# Surrogate-model predictions (not calculations)

ML-DFT-r2SCAN run on AuNa3O3 [P4_2/mnm, tetragonal] finished: clamped-ion dielectric permittivity ε(∞) = 3.5